ML-DFT-r2SCAN predicts that a (101̄1)-oriented surface of Hg₃LaNi₁₂Pd₁₈Zr₂ [P3̄m1] has a work function of 4.31 eV.

ML-DFT-r2SCAN predicts that the (001) surface of SmPt2Si2 [P4/nmm] has a work function of 3.29 eV.

ML-DFT-r2SCAN gives a (001)-oriented surface of N₄Ti₁₁Zn₃ [C2] a work function of 3.94 eV.

ML-DFT (LDA) predicts that a (110)-oriented surface of BiCd₃Hg [I4mm] has a work function of 4.27 eV.